Compound; Space group; Theory; Result
tetragonal lithium barium selenide Li2BaSe2; I4/mmm; ML-r2SCAN+rVV10; modulus of rigidity (G) 25.2 GPa
hexagonal Sr5O(PO4)3; P6_3/m; ML-r2SCAN; effective mass of electrons 12.9 m_e
monoclinic MnIn3GeBi3Se12; Cc; ML-r2SCAN+rVV10; modulus of rigidity (G) 14.7 GPa
(101) monoclinic intermetallic CaMnCr3 surface; P2_1/m; ML-r2SCAN; workfunction 2.94 eV